Hf<sub>3</sub>Pd<sub>3</sub>Ga<sub>8</sub> (1 1 0) [Imm2] / ML-RPBE / adsorption energy of OOH by RPBE: 2.46 eV
CuZnSnIrSbO<sub>8</sub> (0 0 1) [P2<sub>1</sub>2<sub>1</sub>2<sub>1</sub>] / ML-RPBE / adsorption energy of O by RPBE: 2.67 eV
Cu<sub>2</sub>Hf<sub>8</sub>O<sub>21</sub> (1 0 0) [C2/m] / ML-RPBE / adsorption energy of CO by RPBE: -0.89 eV
MgPd<sub>2</sub>In<sub>3</sub> (3 1 1) [Fd-3m] / ML-DFT-r2SCAN / adsorption energy of H by r2SCAN: -0.17 eV
Y<sub>7</sub>ThN<sub>5</sub> (10-14) [R-3m] / ML-RPBE / adsorption energy of COOH by RPBE: -2.76 eV
CaMgSb (1 1 2) [P4/nmm] / ML-DFT-r2SCAN / adsorption energy of H by r2SCAN: -0.76 eV
RuB2 [Pmmn], (111) surface / ML-RPBE / adsorption energy of N by RPBE: -0.35 eV
La<sub>4</sub>Ni<sub>3</sub>RhSi<sub>4</sub> (0 0 1) [P-4m2] / ML-RPBE / adsorption energy of H by RPBE: -0.29 eV
magnesium germanium nitride (MgGeN<sub>2</sub>) [I-42d], (1 1 0) facet / ML-RPBE / adsorption energy of H by RPBE: -0.54 eV
LiCa2C12As [P-3m1], (0001) surface / ML-RPBE / adsorption energy of OH by RPBE: -0.23 eV
CuSi<sub>2</sub>O<sub>5</sub> (2 0 1) [Pnma] / ML-RPBE / adsorption energy of H by RPBE: -0.42 eV
ScFe<sub>4</sub>B<sub>4</sub> (1 3 0) [P4<sub>2</sub>/n] / ML-DFT-r2SCAN / adsorption energy of OH by r2SCAN: -1.66 eV